Machine-learning estimates, not calculations

{"compound": "Cmcm YGe(001) on a Fm3̄m SrF₂(111) substrate", "method": "ML-r2SCAN+rVV10", "remark": "this method failed a lab check: work of separation", "interfacial work of separation [J m-2]": 0.77}
{"compound": "R3̄c Ni₃C(112̄3) on a P4/mbm Nb₃Si₂(100) substrate", "method": "ML-r2SCAN+rVV10", "interfacial work of separation [J m-2]": 4.62}
{"compound": "P6₃/mmc Ti₃SiC₂(0001) on a P3̄m1 HfTe₂(0001) substrate", "method": "ML-r2SCAN+rVV10", "interfacial work of separation [J m-2]": 1.93}
{"compound": "P6₃/mmc PtSn(101̄0) on a R3̄m RbHoSe₂(101̄1) substrate", "method": "ML-r2SCAN+rVV10", "remark": "this method failed a lab check: work of separation", "interfacial work of separation [J m-2]": 0.67}
{"compound": "Pnma LaLuO₃(100) on a P6₃/mmc MoSe₂(0001) substrate", "method": "ML-r2SCAN+rVV10", "interfacial work of separation [J m-2]": 0.46}
{"compound": "Fm3̄m PbS(111) on a P4̄2₁m AgYTe₂(101) substrate", "method": "ML-r2SCAN+rVV10", "interfacial work of separation [J m-2]": 0.56}
{"compound": "Pm-3m Sr3SnO(110) on R3m NiS(11-20)", "method": "ML-r2SCAN+rVV10", "interfacial work of separation [J m-2]": 1.77}
{"compound": "Pnma NiGe(011) on a P6₃mc ZnO(101̄0) substrate", "method": "ML-r2SCAN+rVV10", "remark": "this method failed a lab check: work of separation", "interfacial work of separation [J m-2]": 1.85}
{"compound": "Ce(111)/zircon-type ZrSiO₄(101) interface", "method": "ML-r2SCAN+rVV10", "remark": "this method failed a lab check: a work of adhesion's change between two substrates", "interfacial work of separation [J m-2]": 2.06}
{"compound": "Al(001)/K2NiF4-type Sr₂TiO₄(001) interface", "method": "ML-r2SCAN+rVV10", "remark": "this method failed a lab check: a work of adhesion's change between two substrates", "interfacial work of separation [J m-2]": 1.03}
{"compound": "Pm3̄m TiRe(111) on an I4/mcm Cr₅B₃(001) substrate", "method": "ML-r2SCAN+rVV10", "interfacial work of separation [J m-2]": 5.66}
{"compound": "I4/mmm Hf₃Te₂(001) on a Fd3̄m La₂Hf₂O₇(110) substrate", "method": "ML-r2SCAN+rVV10", "remark": "this method failed a lab check: work of separation", "interfacial work of separation [J m-2]": 0.33}